Pb(001) deposited on Ta2B(101) was studied in ML-r²SCAN+rVV10 (remark: this method failed a lab check), where its work of separation equals 2.34 J/m2.
CuAu(101) deposited on Mo-terminated SrMoO3(001) was studied in ML-r²SCAN+rVV10 (remark: this method failed a lab check), where its work of separation equals 1.60 J/m2.
Within ML-r²SCAN+rVV10, Ir(111) deposited on W2B(101) (remark: this method failed a lab check) is found to have a work of separation of 5.57 J/m2.
Al(111) on MgWO4(010) (wolframite structure) was studied in ML-r²SCAN+rVV10 (remark: this method failed a lab check), where its work of separation equals 0.63 J/m2.
Mg(0001) on RhSi(001) (FeSi structure) was studied in ML-r²SCAN+rVV10 (remark: this method failed a lab check), where its work of separation equals 2.10 J/m2.
Within ML-r²SCAN+rVV10, Mo(110) deposited on W-terminated W2B(001) (remark: this method failed a lab check) is found to have a work of separation of 5.97 J/m2.
Mo(110) deposited on MoSi2(001) was studied in ML-r²SCAN+rVV10 (remark: this method failed a lab check), where its work of separation equals 4.75 J/m2.
Sn(100) deposited on YPO4(100) was studied in ML-r²SCAN+rVV10 (remark: this method failed a lab check), where its work of separation equals 0.48 J/m2.
CuPd(110) on Sr-ended SrHfO3(101) (orthorhombic perovskite structure) was studied in ML-r²SCAN+rVV10 (remark: this method failed a lab check), where its work of separation equals 1.16 J/m2.
Within ML-r²SCAN+rVV10, Li(110) deposited on Mo2N(100) (remark: this method failed a lab check) is found to have a work of separation of 2.17 J/m2.
Within ML-r²SCAN+rVV10, Ti(0001) deposited on TeO2(100) (remark: this method failed a lab check) is found to have a work of separation of 5.73 J/m2.
Within ML-r²SCAN+rVV10, Ga(010) deposited on Ta3N5(011) (remark: this method failed a lab check) is found to have a work of separation of 1.23 J/m2.
Within ML-r²SCAN+rVV10, TiN(001) deposited on SnO2(101) (remark: this method failed a lab check) is found to have a work of separation of 2.23 J/m2.
Within ML-r²SCAN+rVV10, Tl(0001) on YOF(0001) (rhombohedral oxyfluoride structure) (remark: this method failed a lab check) is found to have a work of separation of 0.32 J/m2.
Within ML-r²SCAN+rVV10, Cu3Au(111) deposited on Ta2O5(100) (remark: this method failed a lab check) is found to have a work of separation of 0.77 J/m2.
Within ML-r²SCAN+rVV10, Li(110) on N-ended Ti3AlN(111) (antiperovskite structure) (remark: this method failed a lab check) is found to have a work of separation of 2.08 J/m2.
Within ML-r²SCAN+rVV10, CuZn(110) deposited on VC(001) (remark: this method failed a lab check) is found to have a work of separation of 1.95 J/m2.
Within ML-r²SCAN+rVV10, Au(001) on Pd2Si(11−21) (Fe2P structure) (remark: this method failed a lab check) is found to have a work of separation of 2.60 J/m2.
Within ML-r²SCAN+rVV10, Mo(110) on YPO4(100) (zircon structure) (remark: this method failed a lab check) is found to have a work of separation of 1.02 J/m2.
Within ML-r²SCAN+rVV10, Ag(111) deposited on quartz-type GeO2(0001) (remark: this method failed a lab check) is found to have a work of separation of 0.41 J/m2.
Within ML-r²SCAN+rVV10, Re(0001) deposited on corundum-type Ga2O3(11−20) (remark: this method failed a lab check) is found to have a work of separation of 2.10 J/m2.
Pt(111) deposited on Ti-terminated Ti2GaC(0001) was studied in ML-r²SCAN+rVV10 (remark: this method failed a lab check), where its work of separation equals 6.15 J/m2.
Within ML-r²SCAN+rVV10, Ba(110) deposited on Si2N2O(110) (remark: this method failed a lab check) is found to have a work of separation of 2.07 J/m2.
Within ML-r²SCAN+rVV10, Al3Sc(111) on LaInO3(001) (orthorhombic perovskite structure) (remark: this method failed a lab check) is found to have a work of separation of 2.03 J/m2.
Ir(001) deposited on MoN(10−11) was studied in ML-r²SCAN+rVV10 (remark: this method failed a lab check), where its work of separation equals 4.68 J/m2.
Ir(111) on SrSnO3(001) (orthorhombic perovskite structure) was studied in ML-r²SCAN+rVV10 (remark: this method failed a lab check), where its work of separation equals 1.86 J/m2.
Within ML-r²SCAN+rVV10, Ir(001) deposited on Ta2B(101) (remark: this method failed a lab check) is found to have a work of separation of 5.96 J/m2.
Within ML-r²SCAN+rVV10, CuZn(110) on Si2N2O(110) (sinoite structure) (remark: this method failed a lab check) is found to have a work of separation of 1.58 J/m2.
Within ML-r²SCAN+rVV10, Cu(001) deposited on polar orthorhombic hafnia-type ZrO2(110) (remark: this method failed a lab check) is found to have a work of separation of 1.40 J/m2.
Y(0001) on Pb-ended PbTiO3(100) (tetragonal perovskite structure) was studied in ML-r²SCAN+rVV10 (remark: this method failed a lab check), where its work of separation equals 1.80 J/m2.
Within ML-r²SCAN+rVV10, Co(0001) on LaGaO3(010) (orthorhombic perovskite structure) (remark: this method failed a lab check) is found to have a work of separation of 2.29 J/m2.
Within ML-r²SCAN+rVV10, Ag(001) on LaOBr(001) (matlockite structure) (remark: this method failed a lab check) is found to have a work of separation of 0.38 J/m2.